Estimates for ideal, clean interfaces

crystal; theory; remark; result
Tl(10-11) with a Ti2AlC(0001) overlayer; surrogate r2SCAN+rVV10; -; separation work 2.41 J/m2
InGaAs2(112) [zincblende (110)] with a Ti5Te4(100) overlayer; surrogate r2SCAN+rVV10; this method failed a lab check: work of separation; separation work 0.39 J/m2
RbLuO2(10-14) with a MgAl2Se4(0001) overlayer; surrogate r2SCAN+rVV10; -; separation work 0.29 J/m2
MgSe(100) with a SrTiO3(100) overlayer; surrogate r2SCAN+rVV10; -; separation work 1.24 J/m2
Ni(001) bonded to β-silicon nitride-type Si3N4(0001); surrogate r2SCAN+rVV10; this method failed its lab check; ideal work of separation (W_sep) 2.85 J/m2
GaAs(110) with a MoP(0001) overlayer; surrogate r2SCAN+rVV10; this method failed a lab check: work of separation; separation work 3.27 J/m2
HfW2(111) with a CoSn(20-21) overlayer; surrogate r2SCAN+rVV10; -; separation work 4.39 J/m2
RbErO2(0001) with a CaZn2As2(0001) overlayer; surrogate r2SCAN+rVV10; -; separation work 0.27 J/m2